## MgHfGa₂ (space group P4/mmm)
ML-DFT (r2SCAN) results
predicted energy gap: 0.00 eV

## NiAu2Ga3 (space group P4/mmm)
ML-DFT (r2SCAN) results
predicted energy gap: 0.00 eV

## PtCu6Ag (space group Fm-3m)
ML-DFT (r2SCAN) results
predicted energy gap: 0.00 eV

## Sc₂CrIrO₈ (space group Cmmm)
ML-DFT (r2SCAN) results
predicted energy gap: 0.00 eV